Estimates for ideal, clean interfaces

KBr (001) (rock salt type) covered by Pb (111) was studied in estimated r2SCAN+rVV10 (remark: this method failed a lab check: a work of adhesion's change between two substrates), where its separation work equals 0.3 J m⁻².

Within estimated r2SCAN+rVV10, a film of Hf2Ge (101) on IrO2 (110) is found to have an ideal work of separation (W_sep) of 4.2 J m⁻².

Within estimated r2SCAN+rVV10, a film of LiZn (100) on TaC (100) is found to have an ideal work of separation (W_sep) of 2.2 J m⁻².

a film of Zr2Ni (110) on fcc Co (100) was studied in estimated r2SCAN+rVV10, where its ideal work of separation (W_sep) equals 4.3 J m⁻².

Within estimated r2SCAN+rVV10, Im-3m Nb(100) on Cmcm InI(111) (remark: this method failed a lab check: work of separation) is found to have an ideal work of separation (W_sep) of 1.7 J m⁻².

Within estimated r2SCAN+rVV10, a film of MoC (10-11) on CaF2 (111) (remark: this method failed a lab check: work of separation) is found to have an ideal work of separation (W_sep) of 0.7 J m⁻².

Within estimated r2SCAN+rVV10, P4/mbm Ta3B2(100) on Fm-3m BaF2(110) (remark: this method failed a lab check: work of separation) is found to have an ideal work of separation (W_sep) of 1.1 J m⁻².

P63/mmc Be(0001) on P63/mcm Hf5Si3(0001) was studied in estimated r2SCAN+rVV10, where its ideal work of separation (W_sep) equals 3.1 J m⁻².

Within estimated r2SCAN+rVV10, a film of Ta2Ni (110) on hexagonal BN (0001) (remark: this method failed a lab check: work of separation) is found to have an ideal work of separation (W_sep) of 1.2 J m⁻².

a film of CuGaS2 (101) on SnS2 (0001) was studied in estimated r2SCAN+rVV10, where its ideal work of separation (W_sep) equals 0.3 J m⁻².

Within estimated r2SCAN+rVV10, ZrSi (111) (FeB type) covered by Mg (0001) (remark: this method has passed no lab check, and failed one on pairs that react) is found to have a separation work of 1.8 J m⁻².

a film of Mo3Ga (100) on CoPt (001) was studied in estimated r2SCAN+rVV10, where its ideal work of separation (W_sep) equals 4.5 J m⁻².

Within estimated r2SCAN+rVV10, a film of Sr (10-11) on Ti4O5 (100) is found to have an ideal work of separation (W_sep) of 1.5 J m⁻².

a film of YB4 (001) on ZnF2 (110) was studied in estimated r2SCAN+rVV10 (remark: this method failed a lab check: work of separation), where its ideal work of separation (W_sep) equals 2.4 J m⁻².

Ti-ended PbTiO3 (100) (tetragonal perovskite type) covered by Mg (0001) was studied in estimated r2SCAN+rVV10 (remark: this method failed a lab check: a work of adhesion's change between two substrates), where its separation work equals 1.4 J m⁻².

a film of BaPd (010) on HfN (100) was studied in estimated r2SCAN+rVV10, where its ideal work of separation (W_sep) equals 0.8 J m⁻².

Within estimated r2SCAN+rVV10, a film of Pd3Sn (100) on InGaN2 (010) [wurtzite (10-10)] (remark: this method failed a lab check: work of separation) is found to have an ideal work of separation (W_sep) of 2.5 J m⁻².

a film of Y5Si3 (10-10) on InGaN2 (010) [wurtzite (10-10)] was studied in estimated r2SCAN+rVV10 (remark: this method failed a lab check: work of separation), where its ideal work of separation (W_sep) equals 2.7 J m⁻².

a film of cubic CsPbBr3 (110) on Ba4Ta2O9 (10-10) was studied in estimated r2SCAN+rVV10, where its ideal work of separation (W_sep) equals 0.5 J m⁻².

Within estimated r2SCAN+rVV10, R-3m RbDyS2(0001) on P63mc CuI(10-10) is found to have an ideal work of separation (W_sep) of 0.3 J m⁻².

Within estimated r2SCAN+rVV10, a film of IrGe4 (0001) on LiO (0001) (remark: this method failed a lab check: work of separation) is found to have an ideal work of separation (W_sep) of 2 J m⁻².

a film of RbYS2 (0001) on BaCu2Se2 (101) was studied in estimated r2SCAN+rVV10, where its ideal work of separation (W_sep) equals 0.3 J m⁻².

I41/amd Sn(100) on R-3 Y6WO12(11-20) was studied in estimated r2SCAN+rVV10 (remark: this method failed a lab check: work of separation), where its ideal work of separation (W_sep) equals 0.7 J m⁻².

Within estimated r2SCAN+rVV10, R-3m SrSn2As2(0001) on P42/mnm RuO2(110) is found to have an ideal work of separation (W_sep) of 1.1 J m⁻².

Within estimated r2SCAN+rVV10, Fm-3m YH2(111) on C2/m In2Ge2O7(010) (remark: this method failed a lab check: work of separation) is found to have an ideal work of separation (W_sep) of 2.2 J m⁻².

Within estimated r2SCAN+rVV10, a film of PrMg (110) on MnPt (101) is found to have an ideal work of separation (W_sep) of 2.8 J m⁻².

Within estimated r2SCAN+rVV10, a film of TiSi (001) on Dy (0001) is found to have an ideal work of separation (W_sep) of 3.1 J m⁻².

Within estimated r2SCAN+rVV10, a film of CuSe2 (001) on NaLuS2 (10-14) (remark: this method failed a lab check: work of separation) is found to have an ideal work of separation (W_sep) of 0.5 J m⁻².

Within estimated r2SCAN+rVV10, a film of Ba2ZnN2 (001) on PbS (110) is found to have an ideal work of separation (W_sep) of 0.9 J m⁻².

Within estimated r2SCAN+rVV10, Pnma YAlO3(100) on F-43m BN(110) is found to have an ideal work of separation (W_sep) of 2 J m⁻².

a film of Ti2AlC (0001) on PdSi (101) was studied in estimated r2SCAN+rVV10, where its ideal work of separation (W_sep) equals 4 J m⁻².

Within estimated r2SCAN+rVV10, a film of TaNi2 (001) on Ir (100) is found to have an ideal work of separation (W_sep) of 5.4 J m⁻².